Cu2 Sb1 Se4 Si1 (P3_121) by ML-r2SCANh -> static permittivity 16.6
O17 Sn15 Ti1 (Pmm2) by ML-r2SCAN and r2SCAN+rVV10 -> static permittivity 14.6
Sr2Al6O11 (P2/c) by ML-r2SCAN+rVV10 -> static permittivity 10.3
RbAgThSe3 (Cmcm) by ML-r2SCAN and r2SCAN+rVV10 -> static permittivity 11.9
zinc hexafluorogermanate (ZnGeF6) (R-3) by ML-r²SCAN -> static permittivity 5.86
Be7 N10 Si3 Zr1 (P3) by ML-r²SCAN -> static permittivity 11.6
O7 Ra3 Sr4 (R-3m) by ML-HSE06 -> static permittivity 31.2
Rb2 Te3 (Cmc2_1) by ML-r2SCAN and r2SCAN+rVV10 -> static permittivity 11.3
TlGaSe2 (C2/c) by ML-r²SCAN -> static permittivity 26.1
chalcopyrite BeSiP2 by ML-r²SCAN -> static permittivity 9.8
Ca4HfGeO8 (P21/m) by ML-r2SCANh -> static permittivity 17.0
As2 Be2 Cd1 (Cmc2_1) by ML-r2SCAN and r2SCAN+rVV10 -> static permittivity 17.7
Co2 O5 V1 (C2/c) by ML-r2SCAN+U and HSE06 -> static permittivity 13.1
Li2HfMg2ZnSiO8 (Pmn21) by ML-r²SCAN -> static permittivity 8.8
CuSn(PO4)2 (P21) by ML-r2SCAN+U and HSE06 -> static permittivity 6.7
Hg1 Mg30 Ni1 O32 (P4/mmm) by ML-r²SCAN -> static permittivity 10.6